Crystal, Symmetry, Theory, Result
tetragonal Na3Ag2F5, I4/mmm, ML-r²SCAN+rVV10 shifted to the HSE06 gap, refractive index at long wavelengths 1.589
hexagonal ZrCo2Ga3, P6/mmm, ML-r2SCAN meta-GGA, interband ε2 (1.5 eV) 23.6
Au5In, Cmmm, ML-r2SCAN meta-GGA, sunlight absorbed by an opaque piece 21.6 %
orthorhombic Ba3Ta3O10, Cmcm, ML-r2SCAN meta-GGA, absorption of a small sphere in water (400 to 700 nm) 1.33 μm²/μm³
monoclinic Cs3NaTbEuF10, P2/c, ML-r2SCAN meta-GGA, distance to the next valence band of its spin 0.000 eV
MgS0.875Se0.0625Te0.0625/In0.5Al0.5As0.25P0.75 heterojunction on In0.9375Ga0.0625P(001), -, ML-HSE06 + spin-orbit coupling, predicted second layer's gap 1.95 eV
La4Ga7Ge7Pd2, Pba2, ML-r2SCAN meta-GGA, interband ε2 (5 eV) 8.33
tetragonal Mg14Zn24Te9S29, I-4m2, ML-r²SCAN+rVV10 shifted to the HSE06 gap, direct absorption at 589 nm 0.0 per μm
Ba7CaPt2O12, R32, ML-r2SCAN meta-GGA, hole polaron binding 175 meV
Sr-terminated strontium zirconate (101) (orthorhombic perovskite structure) with a lead (111) overlayer, -, ML-r²SCAN+rVV10, spacing 2.92 Å
tetragonal Ir2As, P4/nmm, ML-r2SCAN meta-GGA, wavelength (dip in reflectance) 638 nm
orthorhombic CeHf2N4, Cmcm, ML-r²SCAN+rVV10, reflectance (650 nm) 30.0 %